Estimates, from a fitted model

For each compound: ML-estimated melting point [K]; ML-estimated room-temperature thermal conductivity [W/(m K)]
Ag5CoO4, 1039 1.5
Co3Zn, 1374 52
Cu4Ga8Ho, 1006 28
DySCl, 1484 2.0
Er2HNa3S4, 1408 1.9
Br10Eu3Se, 751 0.73
CuIn2Se4, 1152 2.5
GeF3, 484 2.1
BrF (bromine monofluoride), 250 1.3
CrPdSn, 1256 6.3
La2PbS4, 1718 1.0
FeH3 (iron trihydride), 793 17
Dy3CuSiSe7, 1453 0.8
Br8Cl6Cs7Hg2La, 768 0.29
Ti0.05Hf0.95O0.94, 2730 5.2
Al0.5888Zn0.0512In0.13Cr0.23N [P63mc], 2067 7.4
BaCe2, 925 7.6
GeLa4O16Pd4W2, 1622 1.9
Ta0.4Hf0.6C0.94, 3891 33
O4PbRu, 1177 3.1
SnAl2, 719 69
CeNa8O6, 1287 3.6
LaBiO3, 1631 1.4
F5Hg2K, 755 0.9